Estimates for ideal, clean interfaces

According to surrogate r2SCAN+rVV10, FeSi(100) covered by IrO₂(110) (remark: this method failed a lab check: work of separation) has an ideal work of separation (W_sep) of 3.16 J m-2.
At the surrogate r2SCAN+rVV10 level, SiO₂(100) [I4̄2d] covered by Ni₂Ge(001) (remark: this method failed a lab check: work of separation) shows an ideal work of separation (W_sep) of 2.19 J m-2.
At the surrogate r2SCAN+rVV10 level, TlCl(100) covered by Ta(100) (remark: this method failed a lab check: work of separation) shows an ideal work of separation (W_sep) of 1.23 J m-2.
At the surrogate r2SCAN+rVV10 level, InSb(111)A covered by Mg(0001) (remark: this method failed a lab check: work of separation) shows an ideal work of separation (W_sep) of 0.87 J m-2.
According to surrogate r2SCAN+rVV10, polar orthorhombic ZrO₂(100) covered by TaB(010) (remark: this method failed a lab check: work of separation) has an ideal work of separation (W_sep) of 2.95 J m-2.
According to surrogate r2SCAN+rVV10, Ca₃SnO(110) covered by BaAgSb(101̄0) has an ideal work of separation (W_sep) of 0.81 J m-2.
At the surrogate r2SCAN+rVV10 level, monoclinic HfZrO₄(001) [ferroelectric hafnia (100)] covered by β-Co(100) (remark: this method failed a lab check: work of separation) shows an ideal work of separation (W_sep) of 1.89 J m-2.
According to surrogate r2SCAN+rVV10, RbLuSe₂(0001) covered by Mg₂Sn(111) has an ideal work of separation (W_sep) of 0.22 J m-2.
At the surrogate r2SCAN+rVV10 level, LaCuOS(001) covered by PrCd(110) (remark: this method failed a lab check: work of separation) shows an ideal work of separation (W_sep) of 2.14 J m-2.
At the surrogate r2SCAN+rVV10 level, P4/mmm PdHg(110) on Pnma Ir2Si(001) shows an ideal work of separation (W_sep) of 2.6 J m-2.
At the surrogate r2SCAN+rVV10 level, Pm-3m LuPd(100) on Pm-3n V3Ge(100) shows an ideal work of separation (W_sep) of 3.44 J m-2.
According to surrogate r2SCAN+rVV10, I-42m Cu2HgSiTe4(110) on Cmcm BaCu4S3(021) has an ideal work of separation (W_sep) of 0.65 J m-2.